Compound & Theory & Remark & Average distance between bonded atoms [Å] \\
\hline
non-crystalline Hf$_{14.1}$Al$_{12.3}$Si$_{6.7}$Y$_{4.1}$O$_{55.9}$N$_{6.9}$ & ML-r²SCAN+rVV10 & a learned potential made the glass & 1.995 \\
non-crystalline GeAsS (atomic ratio Ge:As:S = 9:14:77) & ML-r²SCAN+rVV10 & a learned potential made the glass & 2.195 \\
non-crystalline Ti$_{14.3}$Si$_9$Ge$_{5.7}$Zr$_{4.3}$O$_{66.7}$ & ML-r²SCAN+rVV10 & a learned potential made the glass & 1.851 \\
amorphous Si79B17N4 oxide & ML-r²SCAN+rVV10 & a learned potential made the glass & 1.584 \\
non-crystalline GeSbTeSe (atomic ratio Ge:Sb:Te:Se = 16:31:9:44) & ML-r²SCAN+rVV10 & a learned potential made the glass & 2.630 \\
non-crystalline Al$_{22.7}$Si$_{10.6}$B$_{4.5}$O$_{62.1}$ & ML-r²SCAN+rVV10 & a learned potential made the glass & 1.717 \\
non-crystalline Zr$_{28.5}$Y$_{5.8}$O$_{65.7}$ & ML-r²SCAN+rVV10 & a learned potential made the glass & 2.164 \\
non-crystalline Zr$_{19.3}$Hf$_{17.2}$O$_{44.4}$N$_{19}$ & ML-r²SCAN+rVV10 & a learned potential made the glass & 2.141 \\
a-TaHfB (atomic ratio Ta:Hf:B = 61:21:18) & ML-DFT (r2SCAN) & a learned potential made the glass & 2.893 \\
non-crystalline GeNOH (atomic ratio Ge:N:O:H = 58:29:3:10, density 1.570 g/cm³) & ML-r²SCAN+rVV10 & a learned potential made the glass & 2.145 \\
non-crystalline Zr$_{20.4}$Sc$_{5.9}$B$_{4.8}$Ta$_{3.5}$O$_{65.5}$ & ML-r²SCAN+rVV10 & a learned potential made the glass & 2.063 \\
a-FeCoNb (atomic ratio Fe:Co:Nb = 62:28:10) & ML-DFT (r2SCAN) & a learned potential made the glass & 2.611 \\
a-FeCoB (atomic ratio Fe:Co:B = 52:38:10) & ML-DFT (r2SCAN) & a learned potential made the glass & 2.506 \\
non-crystalline Zr$_{27.3}$Sc$_{7.3}$O$_{65.5}$ & ML-r²SCAN+rVV10 & a learned potential made the glass & 2.127 \\
non-crystalline GeTeSe (atomic ratio Ge:Te:Se = 10:62:28) & ML-r²SCAN+rVV10 & a learned potential made the glass & 2.648 \\
non-crystalline Zn$_{24.3}$Ti$_{15.1}$Ga$_{2.5}$O$_{58.2}$ & ML-r²SCAN+rVV10 & a learned potential made the glass & 1.966 \\
amorphous La54Mg39Fe7 oxide & ML-r²SCAN+rVV10 & a learned potential made the glass & 2.310 \\
non-crystalline AgGeSiS (atomic ratio Ag:Ge:Si:S = 51:12:11:26) & ML-r²SCAN+rVV10 & a learned potential made the glass & 2.663 \\
amorphous Ti14Te86 & ML-r²SCAN+rVV10 & a learned potential made the glass & 2.761 \\
non-crystalline GeTeSe (atomic ratio Ge:Te:Se = 36:24:40) & ML-r²SCAN+rVV10 & a learned potential made the glass & 2.491 \\
non-crystalline Al$_{29.6}$Bi$_{10.4}$O$_{60}$ & ML-r²SCAN+rVV10 & a learned potential made the glass & 1.958 \\
non-crystalline Zr$_{20.4}$Ti$_{6.5}$Ta$_{5.5}$O$_{67.6}$ & ML-r²SCAN+rVV10 & a learned potential made the glass & 2.076 \\
non-crystalline Ge$_{25.1}$Ga$_{6.1}$Nb$_{2.7}$O$_{66.1}$ & ML-r²SCAN+rVV10 & a learned potential made the glass & 1.791 \\
amorphous Si69Zr25Ca6 oxynitride with 27% N & ML-r²SCAN+rVV10 & a learned potential made the glass & 1.876 \\